| formula | space group | case | functional | lattice part of the thermal conductivity along c [W/(m·K)] |
|---|---|---|---|---|
| RaMn10VO20 | C2/m | at 300 K | ML-r2SCAN+U | 4.4 |
| Ba2Mn2OSe2Cl2 | No. 139 | at 300 K | ML-r2SCAN meta-GGA | 0.83 |
| KBeP | No. 129 | at 300 K | ML-r2SCAN meta-GGA | 2.84 |
| Mn3AlCo4Te4O24 | No. 102 | at 300 K | ML-r2SCAN+U | 16.7 |
| cesium fluorosulfite | No. 62 | at 300 K | ML-r2SCAN meta-GGA | 0.53 |
| Rb3K2Cl7 | Ccce | at 300 K | ML-r2SCAN+rVV10 | 0.62 |
| Sr3CaGeN4 | Pnna | at 300 K | ML-r2SCAN meta-GGA | 2.58 |
| Rb2PbTh2Te6 | No. 12 | at 300 K | ML-r2SCAN+rVV10 | 0.68 |